| Compound | Space group | Theory | Result |
|---|---|---|---|
| Rh<sub>10</sub>Pt<sub>9</sub>InAl<sub>2</sub>Mg<sub>2</sub> | C2, monoclinic | ML-r²SCAN | plasma frequency 3.41 eV |
| Sc<sub>14</sub>Mn<sub>2</sub>FeGe<sub>16</sub>Pd<sub>7</sub> | Pmc2<sub>1</sub>, orthorhombic | ML-r²SCAN | plasma frequency 1.71 eV |
| Y<sub>4</sub>SiSn<sub>3</sub> | P4/mmm, tetragonal | ML-r²SCAN | plasma frequency 3.88 eV |
| Ba6TeIn | I4/mmm | ML-r²SCAN | plasma frequency 1.64 eV |
| Ba5Sr4 | I4/mmm | ML-r²SCAN | plasma frequency 1.59 eV |
| Ni<sub>3</sub>Co<sub>7</sub>InY<sub>3</sub> | Cm, monoclinic | ML-r²SCAN+rVV10, from the Fermi surface | mean plasma frequency 2.70 eV |
| Ti5Al3S | P63/mcm | ML-r²SCAN | plasma frequency 2.32 eV |
| SnRh<sub>2</sub>Ti<sub>2</sub> | P4/mbm, tetragonal | ML-r²SCAN | plasma frequency 2.83 eV |
| Sc<sub>4</sub>ZrHfO<sub>8</sub> | P3m1, trigonal | ML-r²SCAN | plasma frequency 1.74 eV |
| Ag5Zn4Sn | P4/mmm | ML-r²SCAN | plasma frequency 7.53 eV |
| AlCuCo | Cmcm, orthorhombic | ML-r²SCAN | plasma frequency 4.20 eV |
| Y<sub>16</sub>SiSn<sub>3</sub>P<sub>4</sub>S<sub>8</sub> | Imma, orthorhombic | ML-r²SCAN | plasma frequency 2.80 eV |